Estimates from a network trained on simulations for known or invented materials (not calculations):

[ML-r²SCAN+rVV10 with HSE06 band edges] 1L WSSe (Se side down)/In(001) (remark: this method failed a lab check): Φ_Bn = 0.84 eV
[ML-r²SCAN+rVV10 with HSE06 band edges] monolayer PtTe2 on Pt(111) (remark: this method failed a lab check): Φ_Bn = 1.02 eV
[ML-r²SCAN+rVV10 with HSE06 band edges] 1L h-BN/PtTe (remark: this method failed a lab check): Φ_Bn = 3.58 eV
[ML-r²SCAN+rVV10 with HSE06 band edges] 1L GaTe/RuO₂(110) (remark: this method failed a lab check): Φ_Bn = 1.40 eV